Estimates, from a fitted model

For each compound: ML-estimated elastic modulus [GPa]; ML-estimated modulus of compression [GPa]; ML-estimated Debye temperature θ_D [K]
Nb0.1Y0.9B1.97 (No. 191) = 349 171 755
Al2V = 199 121 601
Ta0.4V0.6C = 492 305 727
ZnRhNi = 182 177 354
SmGaPd2 = 92 99 221
BaGd2Al2O7 = 227 155 506
Ta1.09Mn1.91 = 251 182 362
Ba0.92Ni4Sb7.5Si4.5 = 116 87 301
Ta1.3Cu2.7 = 216 180 338
CaSm2In2O7 = 168 153 433
Fe0.8Ge3.2N0.86 = 156 107 394
Ti0.11V0.89C = 462 276 927
MoPV = 338 237 530
Co41Pd59 = 188 184 346
Eu0.5Ar0.5 = 20.7 13.3 131
Dy3VSe7 (No. 225) = 83 69 234
CeCrTeCl4 = 43.6 35.0 214
AgNa = 23.2 26.2 173
Ca3Ho4MnSi4Ge = 117 72 318
AgCdInSe3 = 38.6 47.2 168
VNi0.2Co0.8Si = 273 195 571
Hf0.12Nb0.88B2 = 533 287 815
Si2Bi2O7 = 107 72 362
Pt3.24Rh0.76 = 198 267 256
cobalt diboride = 343 255 801
Mn6AlSiO4 (P63/mmc) = 165 124 478
Nb0.08Co0.92 = 222 185 433
Mo2OsC = 403 333 453
Cu0.88Ni0.12 = 148 147 357
HfZn5Cr4 = 154 123 368
ordered Ti2Si0.5Sn0.5O2 = 187 144 481
Sr2LuNbO6 = 200 147 437